A fitted model's guesses for known or invented materials (not first-principles results):

Calculations on Na₂La₂ScAlCu₂S₈ in #12 with ML-r2SCAN yield a net magnetization of 0.000 μ_B/atom.
Calculations on Ga₇O₂ in #164 with ML-r²SCAN+rVV10 yield a net magnetization of 0.000 μ_B/atom.
Calculations on ZnInF₅ in #149 with ML-HSE06+D3 yield a net magnetization of 0.000 μ_B/atom.
Calculations on Zn8CdHgSe10 in P-1 with ML-r²SCAN+rVV10 yield a net magnetization of 0.000 μ_B/atom.